{"formula": "a-Al59N9H32 (density 1.725 g/cm³)", "xc": "ML-r2SCAN meta-GGA", "remark": "a learned potential made the glass", "ε(0)": 10.1}
{"formula": "InSb (110)/cubic CdSe (110)", "xc": "ML-r²SCAN+rVV10 with HSE06 band edges", "VBM of InSb relative to CdSe [eV]": 1.31}